README: all listed values are machine-learned estimates of what the stated method would give and should not be cited as calculations or measurements. Some random noise has been added.

The entry for zinc substituting for Si at the boundary between Si (001) and a film of Re2P (remark: an idealized interface) records the ML-r2SCAN meta-GGA segregation energy (best interface site versus semiconductor bulk, negative values favour pile-up) as about -2.6 eV.
When the Gd3Si5/Si (110) interface with germanium at a site normally held by Si (remark: an idealized interface) is treated with ML-r2SCAN meta-GGA, the segregation energy (best interface site versus semiconductor bulk, negative values favour pile-up) is 0.0 eV.
If you need the minimum segregation energy (interface minus semiconductor interior, at the most favourable site) for interstitial zinc in the interfacial region of TaMoN/SiGe (110) (remark: an idealized interface), ML-r2SCAN meta-GGA gives -2.46 eV.
In ML-r2SCAN meta-GGA, the segregation energy (dopant energy at the best interface site minus that inside the semiconductor) associated with PtSi on Ge (111) with the palladium interstitial at the interface (remark: an idealized interface) is -1.7 eV.
We report the ML-r2SCAN meta-GGA interface segregation energy (lowest-energy interface site minus semiconductor bulk site) for a single boron interstitial at the plane of contact between amorphous SnO2 and Si (001) (remark: an idealized interface; a learned potential made the glass) as -3.8 eV.
Going by ML-r2SCAN meta-GGA, the dopant segregation energy for an interstitial tungsten atom at the La/SiGe (110) interface (remark: an idealized interface) should be about -2.58 eV.
In the ML-r2SCAN meta-GGA description of the CaGe/Si (001) heterointerface hosting bismuth substituting for Si (remark: an idealized interface), the interface segregation energy (lowest-energy interface site minus semiconductor bulk site) is -2.21 eV.
Estimated segregation energy for boron at an interstitial site at the interface of SiGe (110) with an overlayer of La (remark: an idealized interface) (ML-r2SCAN meta-GGA): -3.8 eV.
The best-site segregation energy obtained with ML-r2SCAN meta-GGA for an extra chromium atom between lattice sites at the interface that SiGe (110) forms with NiGe (remark: an idealized interface) is -1.51 eV.
As for the molybdenum interstitial at the plane of contact between HfSn and Si (001) (remark: an idealized interface), the bulk-to-interface segregation energy with ML-r2SCAN meta-GGA comes out at -2.6 eV.
The ML-r2SCAN meta-GGA segregation energy (minimum dopant energy over interface sites minus its energy within the semiconductor) for substitutional tin on the Ge site at the interface between GdSi (FeB type) and Ge (110) (remark: an idealized interface) is -0.6 eV.
In ML-r2SCAN meta-GGA, the segregation energy (best interface site versus semiconductor bulk, negative values favour pile-up) associated with a substitutional arsenic atom at the junction of Lu3Si5 (AlB2 type with ordered vacancies) and Si (111) (remark: an idealized interface) is -0.51 eV.
Estimated segregation energy per dopant atom for a single selenium atom replacing Si at the SiGe (001) face beneath a layer of amorphous Si0.6Ca0.4O1.16N0.29 (remark: an idealized interface; a learned potential made the glass) (ML-r2SCAN meta-GGA): -0.9 eV.
For a system consisting of an interface between Ti and Ge (001) containing interstitial molybdenum (remark: an idealized interface), the ML-r2SCAN meta-GGA interface segregation energy (referenced to the dopant inside the semiconductor, negative if the best interface site attracts it) is about -3.2 eV.
Turning to the RhGe/Si (001) interface with an interstitial scandium atom (remark: an idealized interface), the ML-r2SCAN meta-GGA solute segregation energy (energy with the dopant at its preferred interface site less that with it in the semiconductor) amounts to about -3.0 eV.
The short answer is that the ML-r2SCAN meta-GGA dopant segregation energy for the antimony-on-Si substitution at the interface that Si (001) forms with amorphous TaYO4 (remark: an idealized interface; a learned potential made the glass) is about -0.82 eV.
The ML-r2SCAN meta-GGA value of the bulk-to-interface segregation energy for one molybdenum atom in an interstitial position in the interfacial region of TiPt3/Si (111) (remark: an idealized interface) is -1.7 eV.
Using ML-r2SCAN meta-GGA, we find that the segregation energy (dopant energy at the best interface site minus that inside the semiconductor) for a single hafnium interstitial at the interface of Ge (001) with an overlayer of FeGe (remark: an idealized interface) is about -3.6 eV.
